Estimated by a model fitted to DFT

Crystal, Theory, Remark, Result
orthorhombic Na2PtO2(010) on a tetragonal MgF2(100) substrate, surrogate r²SCAN+rVV10, -, work of interfacial separation 0.98 J/m^2
P63/mmc Zr(0001) on Im-3m Ta(110), surrogate r²SCAN+rVV10, -, work of interfacial separation 4.17 J/m^2
hexagonal CrSb(10-10) on an orthorhombic BaPdS2(110) substrate, surrogate r²SCAN+rVV10, this method failed a lab check: work of separation, work of interfacial separation 0.79 J/m^2
cubic ScPd3(110) on an orthorhombic BiInO3(100) substrate, surrogate r²SCAN+rVV10, this method failed a lab check: work of separation, work of interfacial separation 2.28 J/m^2
Co(0001) on Ta-ended Ta2N(0001) (ε-Fe2N structure), surrogate r²SCAN+rVV10, "this method has passed no lab check, and failed one on pairs that react", work of separation (WoS) 5.68 J/m^2
sulvanite-type Cu3TaTe4(110) on a cubic Ge(110) substrate, surrogate r²SCAN+rVV10, -, work of interfacial separation 0.97 J/m^2
Y(0001)/Y2Si2O7(111), surrogate r²SCAN+rVV10, this method failed a lab check: a work of adhesion's change between two substrates, work of separation (WoS) 1.57 J/m^2
P42/mnm MgH2(110) on I-42m Ag2BaGeS4(001), surrogate r²SCAN+rVV10, -, work of interfacial separation 0.66 J/m^2
hexagonal AuSn(10-11) on an orthorhombic Rh2S3(100) substrate, surrogate r²SCAN+rVV10, this method failed a lab check: work of separation, work of interfacial separation 1.43 J/m^2
orthorhombic PtGeSe(010) on a tetragonal Cu2CdSiTe4(001) substrate, surrogate r²SCAN+rVV10, -, work of interfacial separation 0.77 J/m^2
trigonal La2O2S(0001) on a trigonal SrZn2P2(0001) substrate, surrogate r²SCAN+rVV10, -, work of interfacial separation 1.6 J/m^2
orthorhombic Sb2Se3(101) on a tetragonal PbClF(001) substrate, surrogate r²SCAN+rVV10, -, work of interfacial separation 0.22 J/m^2
P63/mmc NbSe2(0001) on P2/c YTaO4(010), surrogate r²SCAN+rVV10, this method failed a lab check: work of separation, work of interfacial separation 0.3 J/m^2
body-centered cubic Li(100) on a cubic antiperovskite Ca3PN(100) substrate, surrogate r²SCAN+rVV10, this method failed a lab check: work of separation, work of interfacial separation 1 J/m^2
cubic AuZn(110) on a tetragonal MoSi2(101) substrate, surrogate r²SCAN+rVV10, -, work of interfacial separation 2.58 J/m^2
P4/mmm NbRu(111) on I41/amd NbBO4(110), surrogate r²SCAN+rVV10, this method failed a lab check: work of separation, work of interfacial separation 2.4 J/m^2
hexagonal YB2(10-11) on a cubic RhSi(110) substrate, surrogate r²SCAN+rVV10, -, work of interfacial separation 2.98 J/m^2
tetragonal YSi2(103) on a cubic NaCl(110) substrate, surrogate r²SCAN+rVV10, this method failed a lab check: work of separation, work of interfacial separation 0.36 J/m^2
tetragonal BaHI(001) on a rhombohedral RbSmO2(10-14) substrate, surrogate r²SCAN+rVV10, -, work of interfacial separation 0.23 J/m^2
hexagonal Ti(0001) on a TiO2(110) (P4_2/mnm) substrate, surrogate r²SCAN+rVV10, this method failed a lab check: work of separation, work of interfacial separation 3.79 J/m^2
body-centered cubic V(100) on a zircon-type HfSiO4(110) substrate, surrogate r²SCAN+rVV10, this method failed a lab check: work of separation, work of interfacial separation 1.83 J/m^2
hexagonal Tb(10-11) on a monoclinic NdSe2(100) substrate, surrogate r²SCAN+rVV10, this method failed a lab check: work of separation, work of interfacial separation 2.08 J/m^2
Pm-3m SmRh(110) on I-42m V3S(101), surrogate r²SCAN+rVV10, -, work of interfacial separation 3.02 J/m^2
R-3m LaSb5O12(10-14) on Fm-3m Rb2PbCl6(110), surrogate r²SCAN+rVV10, -, work of interfacial separation 0.37 J/m^2